{"compound": "InTi on top of a-Al₂O₃, with 7 interfacial O atoms per nm²", "method": "ML-DFT-r2SCAN", "remark": "a learned potential made the glass; this method failed a lab check", "effective work function of the metal on the dielectric [eV]": 4.38}
{"compound": "GaTa on top of a-Al₂O₃, with 4.5 interfacial O atoms per nm²", "method": "ML-DFT-r2SCAN", "remark": "a learned potential made the glass; this method failed a lab check", "effective work function of the metal on the dielectric [eV]": 4.65}
{"compound": "CrTi on top of a-HfSiO₄, with 2 interfacial O atoms per nm²", "method": "ML-DFT-r2SCAN", "remark": "a learned potential made the glass; this method failed a lab check", "effective work function of the metal on the dielectric [eV]": 3.98}
{"compound": "largely disordered LaW on amorphous Al2O3 with 7 O/nm² between them", "method": "ML-DFT-r2SCAN", "remark": "a learned potential made the glass; this method failed a lab check", "effective work function of the metal on the dielectric [eV]": 2.93}
{"compound": "LuW on top of a-Al₂O₃", "method": "ML-DFT-r2SCAN", "remark": "a learned potential made the glass; this method failed a lab check", "effective work function of the metal on the dielectric [eV]": 3.42}
{"compound": "Bi₃Pt on top of a-HfSiO₄", "method": "ML-DFT-r2SCAN", "remark": "a learned potential made the glass; this method failed a lab check", "effective work function of the metal on the dielectric [eV]": 4.40}
{"compound": "Ru₃Hf on top of a-Al₂O₃", "method": "ML-DFT-r2SCAN", "remark": "a learned potential made the glass; this method failed a lab check", "effective work function of the metal on the dielectric [eV]": 4.24}
{"compound": "crystalline IrW on top of a-ZrO₂", "method": "ML-DFT-r2SCAN", "remark": "a learned potential made the glass; this method failed a lab check", "effective work function of the metal on the dielectric [eV]": 4.37}